Estimates, from a fitted model

Regarding CaH2C2N3, its ML-estimated Young's modulus is 51 GPa.

Regarding Ta0.23Mn2.77, its ML-estimated Young's modulus is 200 GPa.